Rough figures, taken from calculations and perturbed at random

corundum Al2O3 (space group R-3c, no. 167), interstitial He (He_{i}) diffusion, q = 0 by approximate HSE06 hybrid DFT => migration barrier (in all three dimensions) 2.17 eV